Properties predicted by machine learning for materials that may not exist (not first-principles results)

ZnCd9Hg2S12 [P-1]
functional: ML-DFT-r2SCAN
direction-averaged phonon thermal conductivity of the isotopically pure crystal at 300 K from the Boltzmann transport equation with r2SCAN: 1.7 W/(m·K)

Bi2Te2S(0001) with a Co2MnSi(111) overlayer
functional: ML-r2SCAN+rVV10
remark: this method failed a lab check
work per unit area to separate the interface into two free surfaces: 1.9 J/m^2

BaBi3 [C2/m], (20-1) surface
functional: ML-DFT-r2SCAN
electron work function: 3.4 eV

Zr3Sn on top of a-HfSiO4, with 2 O/nm² at the interface
functional: ML-DFT-r2SCAN
remark: a learned potential made the glass
unrelaxed work of adhesion: 2.1 J/m^2

BiSc(BO3)2 [R-3], tin-on-bismuth substitution, defect formation energy minimized over growth conditions
functional: ML-r2SCAN with HSE06 band edges
remark: further charges may be stable
formation energy with the Fermi level at midgap: 1.1 eV

amorphous SrZrOx (Sr:Zr = 66:34)
functional: ML-r2SCAN+rVV10
remark: a learned potential made the glass
E-modulus: 69 GPa

PrCr3S6 [P21/m]
functional: ML-DFT-r2SCAN
effective mass of holes: 1.8 mₑ

Zr4RhGa(310) surface [I422]
functional: ML-DFT-r2SCAN
surface energy γ: 1.8 J/m^2